Estimates for ideal, clean interfaces

Cu2SnTe3 (010)/Ti2N (210) interface; surrogate r2SCAN+rVV10; work of separation 2.07 J/m²
NdSe (100)/Ba5Nb4O15 (0001) interface; surrogate r2SCAN+rVV10 (remark: this method failed a lab check: work of separation); work of separation 0.98 J/m²
LaNi2 (111)/Hf5Ge3 (0001) interface; surrogate r2SCAN+rVV10; work of separation 3.14 J/m²
Pm-3m BaMoO3(110) on Pm-3m NiAl(110); surrogate r2SCAN+rVV10; work of separation 1.39 J/m²
K2SiF6 (111)/BaAgSb (0001) interface; surrogate r2SCAN+rVV10; work of separation 0.38 J/m²
NdTe (100)/Cs2HgO2 (001) interface; surrogate r2SCAN+rVV10 (remark: this method failed a lab check: work of separation); work of separation 0.52 J/m²
Immm K2PtS2(001) on P41212 SiO2(001); surrogate r2SCAN+rVV10; work of separation 0.88 J/m²
NdTe (100)/PrHg (111) interface; surrogate r2SCAN+rVV10; work of separation 1.31 J/m²
NiMnSb (100)/CaF2 (110) interface; surrogate r2SCAN+rVV10 (remark: this method failed a lab check: work of separation); work of separation 0.74 J/m²
Os (0001)/LaOF (101) interface; surrogate r2SCAN+rVV10 (remark: this method failed a lab check: work of separation); work of separation 1.19 J/m²
Rh (111)/Cr5B3 (001) interface; surrogate r2SCAN+rVV10; work of separation 6.2 J/m²
Cmcm HfSi2(021) on Cmcm FeAl6(001); surrogate r2SCAN+rVV10; work of separation 2.53 J/m²
ZnSe (100)/Cu3NbS4 (100) interface; surrogate r2SCAN+rVV10; work of separation 1.01 J/m²
Ir3Ge7 (100)/SnO (001) interface; surrogate r2SCAN+rVV10 (remark: this method failed a lab check: work of separation); work of separation 0.64 J/m²
Cr (110)/MoSi2 (001); surrogate r2SCAN+rVV10 (remark: this method has passed no lab check, and failed one on pairs that react); work of separation 4.03 J/m²
K2MgH4 (001)/BaAgP (10-10) interface; surrogate r2SCAN+rVV10; work of separation 0.51 J/m²